Machine-learning estimates, not calculations

Compound, Symmetry, System, Method, Remark, Result
rutile GeO2, P42/mnm, nearest-neighbor pair of a Sn atom occupying a Ge site and Li on the Ge site, ML-HSE06, -, binding energy (positive if they attract) (Fermi level at the conduction band's bottom) 0.04 eV
wurtzite GaN, P63mc, "As on Ga's site next to interstitial vanadium (V, which isn't a vacancy)", ML-estimated HSE06, shallow levels aren't counted, acceptor level (0/-) below Ec 0 eV
baddeleyite (ZrO2), -, complex of the Sr_Zr substitutional defect and the O_i defect at nearest-neighbour separation, surrogate HSE06, -, binding energy evaluated at mid-gap 0.37 eV
Ga2O3, -, "interstitial Pd, q = 0, β-phase", ML-estimated r2SCAN, -, migration barrier 0.31 eV
4H-SiC, P63mc, "complex of interstitial F and an extra, interstitial N atom", ML-HSE06, -, binding energy (positive if they attract) (Fermi level at mid-gap) 1.2 eV
ZnSe, F-43m, "Ge migration by the interstitial mechanism, zinc-blende, charge +2", ML-r2SCAN, -, activation energy for migration 0.89 eV
bixbyite Sc2O3, -, O interstitial and In on the Sc sublattice on neighbouring sites, estimated HSE06, -, binding energy for all-neutral constituents -0.09 eV
theta-Al2O3, C2/m, Sn_Al substitutional defect and one Be atom in an interstitial position side by side, estimated HSE06, -, binding energy of the pair in charge state +3 -1.13 eV
bixbyite In2O3, -, one Al atom in place of a host In atom adjacent to substitutional Be on the In site, ML-predicted HSE06, shallow levels aren't counted, thermodynamic +2/+1 level above the valence band 0.49 eV
SnO2, -, "mobile interstitial H, q = -1, rutile", ML-r2SCAN, -, activation energy for migration 0.59 eV
diamond-cubic Ge, -, nearest-neighbour configuration of Cl substituting for Ge and the O interstitial, ML-estimated HSE06, -, neutral complex dissociation energy 0.78 eV
HfO2, Pca21, B on Hf's site next to W on Hf's site, ML-HSE06, shallow levels aren't counted, distance of the -4/-5 level below the conduction band 0.62 eV
wurtzite ZnO, -, first-neighbour pair formed by a single P atom replacing O and Cl at a site normally held by O, ML-predicted HSE06, -, fixed-charge binding energy for Cl_O(+1) + P_O(0) → Cl_O–P_O(+1) 0.14 eV
wurtzite AlN, P63mc, P atom occupying an Al site paired with Sn replacing an Al atom, ML-estimated HSE06, -, pair binding energy for a Fermi level at mid-gap -1.01 eV
CdTe, -, "B_Cd + V_Cd complex with charge -3, zinc-blende", surrogate r2SCAN, -, kinetic barrier to long-range diffusion 1.7 eV
"zircon, ZrSiO4", -, diffusing S interstitials in charge state +2, estimated HSE06, -, kinetic barrier to long-range diffusion 1.42 eV